A machine-learned model estimated all of the following values to approximate the stated functional; they are not calculations or measurements. Some random noise has been added.

ML-estimated r2SCAN predicts the relaxed separation work (lower of the values for leaving the impurity on the film or on the substrate) for the Au(001)/AlF3(01-12) (rhombohedral trifluoride structure) interface with an amount of B equivalent to 0.47 ML (remark: not checked against measurements) to be about 0.0 J/m2.
ML-estimated r2SCAN puts the work of separation after relaxation for Ni(001) on X2 oxyorthosilicate-type Y2SiO5(001) with 10.4 atoms of B per square nanometre between them (remark: not checked against measurements) at 1.72 J/m2.
Using ML-estimated r2SCAN, we find that the interfacial work of separation (both surfaces relaxed, impurity retained by the one that binds it more strongly) for VN(110) (rock salt structure) covered first with N at a coverage of 0.45 ML and then with Ir(001) (remark: not checked against measurements) is about 1.9 J/m2.
Estimated impurity-modified work of separation for an interface holding F at a dose of 8.7e14 cm^-2 between Sb(0001) and B-ended ZrB2(0001) (aluminium diboride structure) (remark: not checked against measurements) (ML-estimated r2SCAN): 0.4 J/m2.
In this work, the relaxed interfacial work of separation for cubic perovskite-type SrMoO3(110) coated with Pd(001), with O at a coverage of 1/2 ML at the boundary (remark: not checked against measurements) at the ML-estimated r2SCAN level is about 0.46 J/m².
Q: What is the ML-estimated r2SCAN+rVV10 relaxed separation work (lower of the values for leaving the impurity on the film or on the substrate) for the Ag(001)/baddeleyite-type ZrO2(-111) junction incorporating an amount of Si equivalent to 0.20 ML (remark: this method failed a lab check: a work of adhesion's change between two substrates)? A: 0.78 J/m².
Evaluating the relaxed separation energy per unit area for Ir(001) on TiN(001) (rock salt structure) with H at a coverage of 1.00 ML trapped beneath the film (remark: this method has passed no lab check, and failed one on pairs that react) with ML-estimated r2SCAN+rVV10 gives 1.4 J/m².
The entry for a film of W(110) on bixbyite-type Sc2O3(110) with 7.3e14 O atoms per square centimetre at the interface (remark: not checked against measurements) records the ML-estimated r2SCAN work of separation after relaxation as 1.2 J/m².
The ML-estimated r2SCAN+rVV10 functional places the relaxed film-substrate work of separation for a layer of Zn(0001) on a substrate of CrB-type NbB(111) with B impurities at 1.2e15 cm⁻² sandwiched between them (remark: this method has passed no lab check, and failed one on pairs that react) at 1.8 J/m².
The short answer is that the ML-estimated r2SCAN+rVV10 relaxed work of separation (cost per unit area of detaching the film, with the impurity on the more favourable face) for Pd(001) in contact with C-ended WC(0001) (tungsten carbide structure) across an interface containing a sheet density of 9.1e14 Cl atoms per cm² (remark: this method has passed no lab check, and failed one on pairs that react) is 0.6 J/m².
With exchange and correlation described by ML-estimated r2SCAN, the interfacial work of separation for Pt(111) on rhenium trioxide-type ReO3(110) with Cl at a dose of 8.2e14 cm^-2 where the two meet (remark: not checked against measurements) is 0.1 J/m2.
According to ML-estimated r2SCAN+rVV10, the relaxed work of separation (cost per unit area of detaching the film, with the impurity on the more favourable face) for the Ga(010)-on-TiO2(110) (rutile structure) interface carrying 10.5 atoms of F per square nanometre (remark: this method failed a lab check: a work of adhesion's change between two substrates) equals 1.50 J/m².
According to ML-estimated r2SCAN, the relaxed separation energy per unit area for Ru(0001) bonded to ZrO2(-111) (baddeleyite structure) with Cr at a coverage of 0.86 ML in between (remark: not checked against measurements) equals 2.3 J/m².
Estimated work of adhesion (energy per area to part the interface into relaxed surfaces, leaving the impurity where the energy is lower) for a film of Ag(001) on HfC(001) (rock salt structure) with 2.8 atoms of B per square nanometre at the interface (remark: this method has passed no lab check, and failed one on pairs that react) (ML-estimated r2SCAN+rVV10): 1.94 J/m².
Our ML-estimated r2SCAN estimate of the relaxed work of separation (cost per unit area of detaching the film, with the impurity on the more favourable face) for Y(0001) deposited over 0.89 ML of P on rock salt-type HfC(001) (remark: not checked against measurements) is 1.66 J/m².
